Machine-learning estimates for possibly hypothetical materials (not simulated directly).

Calculations on Tm9Lu3MgS19 in #2 with ML-r2SCAN yield an incompressibility of 69 GPa.

Calculations on Na/C site exchange in NaAlC in #129 (charge: 0) with ML-r2SCAN yield a ΔE for site exchange of a nearby atom pair of 4.90 eV.